Machine-learning estimates, not calculations

Compound	Space group	System	Theory	Result
monoclinic ZrO2	-	Sn on Zr's site next to a vacancy of O	estimated HSE06	binding energy for E_F pinned at the conduction band's bottom 0.91 eV
bulk 2H-MoS2	-	O-on-S substitution adjacent to substitutional Ga on the Mo site	ML-HSE06	pair binding energy at total charge -3 0.21 eV
sapphire (Al2O3)	-	sodium atom occupying an aluminum site paired with an oxygen vacancy	ML-HSE06	stabilization energy of the pair in Na_Al(-2) + v_O(+1) → Na_Al–v_O(-1) 1.97 eV
cubic Sc2O3	Ia-3	nearest-neighbour pair of C substituting for O and N substituting for O	ML-estimated HSE06	charge-conserving binding energy for C_O(+6) + N_O(-1) → C_O–N_O(+5) 3.54 eV
hexagonal La2O3	-	S in place of one O atom next to substitutional Zr on the La sublattice	ML-predicted HSE06	charge-conserving binding energy for S_O(+2) + Zr_La(+1) → S_O–Zr_La(+3) 0.54 eV
zircon, ZrSiO4	-	W on Zr's site next to Y on Si's site	ML-estimated HSE06	binding energy (positive if they attract) (Fermi level at the valence band's top) -0.2 eV
wurtzite BeO	-	Fe on Be's site next to interstitial Li	ML-estimated HSE06	binding energy (positive if they attract) (Fe_Be(-2) + Li_i(-1) → Fe_Be–Li_i(-3)) 0.47 eV
cubic GaP	-	nearest-neighbour configuration of Se on the P sublattice and a vacancy left by a missing P atom	ML-HSE06	binding energy (positive if they attract) (between neutral defects) 1.85 eV
cubic GaAs	-	interstitial potassium beside a sodium atom occupying a gallium site	surrogate HSE06	binding energy at E_F = the conduction band's bottom 0.82 eV
tetragonal SrTiO3	-	first-neighbour pair formed by substitutional Ti on the Sr site and a single Cl interstitial	surrogate HSE06	binding energy (Fermi level at the host's own trapped hole's level) 0.42 eV
monoclinic HfO2	-	I_O-Mg_Hf pair	ML-estimated HSE06	complex binding energy for total charge +3 3.33 eV
bixbyite Y2O3	-	1NN complex of the Li-on-Y substitution with substitutional Zr on the Y site	ML-HSE06	energy gain upon Li_Y(+1) + Zr_Y(+1) → Li_Y–Zr_Y(+2) 0.13 eV